Estimated by a model fitted to DFT

1. Pt(100) on top of ZnSnO<sub>3</sub>(11-20): estimated r2SCAN+rVV10 (remark: this method failed a lab check: work of separation) work of separation 1.86 J/m²
2. F-43m TiNiSn(110) on Cc Cu2SiS3(010): estimated r2SCAN+rVV10 work of separation 1.99 J/m²
3. Pd<sub>16</sub>S<sub>7</sub>(110) on top of β-Co(100): estimated r2SCAN+rVV10 work of separation 3.25 J/m²
4. Ta<sub>2</sub>Si(101) on top of ScPt(110): estimated r2SCAN+rVV10 work of separation 3.26 J/m²
5. Fm-3m Co2FeAl(100) on I4/mmm Mn3Ga(001): estimated r2SCAN+rVV10 work of separation 5.18 J/m²
6. In(101) on top of Tb<sub>2</sub>O<sub>2</sub>Te(101): estimated r2SCAN+rVV10 (remark: this method failed a lab check: work of separation) work of separation 0.77 J/m²
7. Fm-3m TaN(100) on Fm-3m Na2O(110): estimated r2SCAN+rVV10 (remark: this method failed a lab check: work of separation) work of separation 1.52 J/m²
8. CoGa(110) on top of SrPd<sub>2</sub>(110): estimated r2SCAN+rVV10 work of separation 2.64 J/m²